SnMn8 [I4/mmm, #139] by ML-DFT-PBEsol → electron-phonon resistivity at 300 K 67 uOhm cm
SnPt6Sb [P4mm, #99] by ML-PBEsol + SOC → electron-phonon resistivity at 300 K 38.9 uOhm cm
Rh2SiC [P63/mmc, #194] by ML-DFT-PBEsol → electron-phonon resistivity at 300 K 30.5 uOhm cm
Cu2V3Nb6Te13 [C2221, #20] by ML-DFT-r2SCAN → electron-phonon resistivity at 300 K 192 uOhm cm
Li6Mg2Ge24IrPt8 [Pmn21] by ML-DFT-r2SCAN → electron-phonon resistivity at 300 K 61 uOhm cm
NiGe3 [R-3m, #166] by ML-DFT-r2SCAN → electron-phonon resistivity at 300 K 15.6 uOhm cm
Nd2Co3Ge5 [Ibam] by ML-DFT-r2SCAN → electron-phonon resistivity at 300 K 62 uOhm cm
ZnPdDy2 [P21/m, #11] by ML-DFT-r2SCAN → electron-phonon resistivity at 300 K 49 uOhm cm
TlW3 [P4/mmm, #123] by ML-PBEsol + SOC → electron-phonon resistivity at 300 K 26.5 uOhm cm
LaPdGa2Ge [Imm2] by ML-DFT-r2SCAN → electron-phonon resistivity at 300 K 29.2 uOhm cm
Nb2Ni2Pd [P4bm] by ML-DFT-r2SCAN → electron-phonon resistivity at 300 K 22.5 uOhm cm
Pt7Y3Si4 [C2/m, #12] by ML-DFT-PBEsol → electron-phonon resistivity at 300 K 71 uOhm cm
WScC2 [P4/mmm] by ML-PBEsol + SOC → electron-phonon resistivity at 300 K 27.6 uOhm cm
GaRh3Zr2 [R-3m, #166] by ML-DFT-r2SCAN → electron-phonon resistivity at 300 K 35.3 uOhm cm
Ti7ThHfP4N [C2/m, #12] by ML-DFT-r2SCAN → electron-phonon resistivity at 300 K 80 uOhm cm
Sc2Ru12As7 [P-6] by ML-DFT-r2SCAN → electron-phonon resistivity at 300 K 120 uOhm cm
Zr8O3N4 [C2/m] by ML-DFT-r2SCAN → electron-phonon resistivity at 300 K 63 uOhm cm
NiFe4Ge2 [R-3m, #166] by ML-DFT-r2SCAN → electron-phonon resistivity at 300 K 18.6 uOhm cm
Zr3Pt2 [P-3m1, #164] by ML-DFT-r2SCAN → electron-phonon resistivity at 300 K 47 uOhm cm
Al6AuCa [P4/mmm, #123] by ML-PBEsol + SOC → electron-phonon resistivity at 300 K 15.7 uOhm cm
Ca2PtInGaP3 [P3m1] by ML-DFT-PBEsol → electron-phonon resistivity at 300 K 61 uOhm cm
ZnGaSr3Ge2 [R-3m, #166] by ML-DFT-r2SCAN → electron-phonon resistivity at 300 K 94 uOhm cm
Hf2SnC [P63/mmc] by ML-PBEsol + SOC → electron-phonon resistivity at 300 K 15.0 uOhm cm
PdSn6Ni3In [I-42m, #121] by ML-DFT-r2SCAN → electron-phonon resistivity at 300 K 19.8 uOhm cm